Estimates for ideal, clean interfaces

Formula & Method & Remark & Result \\
\hline
P63/mmc Pt2Si3(0001) on Fm-3m PbTe(100) & estimated r²SCAN+rVV10 & this method failed a lab check: work of separation & work per unit area to separate the interface into two free surfaces 1.3 J m⁻² \\
Ta2C(10-10) (P-3m1)/LiOH(001) (P4/nmm) & estimated r²SCAN+rVV10 & this method failed a lab check: work of separation & work per unit area to separate the interface into two free surfaces 1.3 J m⁻² \\
Mg(0001) on Mo2N(101) (anti-anatase structure) & estimated r²SCAN+rVV10 & this method has passed no lab check, and failed one on pairs that react & reversible work per unit area to separate the interface into two free surfaces 2.5 J m⁻² \\
interface between Sb(0001) and TiO2(001) (anatase type) & estimated r²SCAN+rVV10 & this method failed a lab check: a work of adhesion's change between two substrates & reversible work per unit area to separate the interface into two free surfaces 0.3 J m⁻² \\
K(100) (Im-3m)/LaCuO3(11-20) (R-3c) & estimated r²SCAN+rVV10 & - & work per unit area to separate the interface into two free surfaces 1.8 J m⁻² \\
P63/mcm Hf5Ge3(10-10) on P63/mmc WSe2(0001) & estimated r²SCAN+rVV10 & this method failed a lab check: work of separation & work per unit area to separate the interface into two free surfaces 1.4 J m⁻² \\
interface between Sc(0001) and thortveitite-structured Y2Si2O7(110) & estimated r²SCAN+rVV10 & this method failed a lab check: a work of adhesion's change between two substrates & reversible work per unit area to separate the interface into two free surfaces 1.7 J m⁻² \\
Fm-3m CoSi2(110) on Fd-3m LuIr2(111) & estimated r²SCAN+rVV10 & - & work per unit area to separate the interface into two free surfaces 4.3 J m⁻² \\
Ti5Te4(110) (I4/m)/ZrSi(010) (Cmcm) & estimated r²SCAN+rVV10 & - & work per unit area to separate the interface into two free surfaces 1.1 J m⁻² \\
ZnTe(111)B (F-43m)/MnTiO3(0001) (R-3) & estimated r²SCAN+rVV10 & - & work per unit area to separate the interface into two free surfaces 0.8 J m⁻² \\
TaB2(10-11) (P6/mmm)/RbTbSe2(11-20) (R-3m) & estimated r²SCAN+rVV10 & this method failed a lab check: work of separation & work per unit area to separate the interface into two free surfaces 0.9 J m⁻² \\
Ca(111) on Ta2C(01−11) (anti-CdI2 structure) & estimated r²SCAN+rVV10 & this method has passed no lab check, and failed one on pairs that react & reversible work per unit area to separate the interface into two free surfaces 2 J m⁻² \\
Ge4As2Te7(0001) (R-3m)/CaMg2As2(0001) (P-3m1) & estimated r²SCAN+rVV10 & - & work per unit area to separate the interface into two free surfaces 0.6 J m⁻² \\
ZnSe(110) (F-43m)/Rb2O(110) (Fm-3m) & estimated r²SCAN+rVV10 & - & work per unit area to separate the interface into two free surfaces 0.4 J m⁻² \\
I4/mmm MoSi2(001) on C2/m Sr2Ru3O10(100) & estimated r²SCAN+rVV10 & - & work per unit area to separate the interface into two free surfaces 2.6 J m⁻² \\
V(111) (Im-3m)/AlSb(111)B (F-43m) & estimated r²SCAN+rVV10 & this method failed a lab check: work of separation & work per unit area to separate the interface into two free surfaces 3.4 J m⁻² \\
TaO2(101) (P42/mnm)/HfSe2(0001) (P-3m1) & estimated r²SCAN+rVV10 & this method failed a lab check: work of separation & work per unit area to separate the interface into two free surfaces 0.6 J m⁻² \\